Surrogate-model predictions for known or invented materials

| formula | space group | system | theory | result |
|---|---|---|---|---|
| CuGaW2O8 | C2/c | - | ML-r2SCAN | distance to the next valence band 0.026 eV |
| TiAgSr2 | P4/mmm | - | ML-r2SCAN | highest plasma frequency 2.52 eV |
| SnSeS | P-1 | - | ML-DD-r2SCANH with spin-orbit coupling | excess of the least direct gap over the band gap by DD-r2SCANH 0.099 eV |
| Ba2 Co1 Pt1 Sr2 V2 | Cmmm | - | ML-r2SCAN+rVV10 | reflectance (dip in reflectance) 41.5 % |
| Pt (111)/BaS (100) junction | - | - | ML-r2SCAN+rVV10 | shortest distance across 2.40 Å |
| Ba3 Br18 Hg1 Zr6 | R-3c | - | ML-r2SCAN+rVV10 shifted to the HSE06 gap | refractive index at long wavelengths 2.38 |
| Rb1 Sn2 | P6_3/mmc | - | ML-r2SCAN | bulk over shear modulus 1.72 |
| CaZn2AlGe | I4mm | - | ML-r2SCAN | wavelength (dip in reflectance) 565 nm |
| Al2 Ge1 S1 | I-42d | at 300 K | ML-r2SCAN | heat capacity weighted anharmonic linewidth percent of frequency 0.86 |
| Au1 Ca2 P16 | R3m | - | ML-r2SCAN | bulk over shear modulus 1.88 |
| Co2 La1 N4 O6 P2 | R-3m | - | ML-r2SCANh | largest atomic moment 2.62 μB |
| Na3K3CdCl8 | R-3m | - | ML-r2SCAN | electron mass (in the ab plane) 0.54 m_e |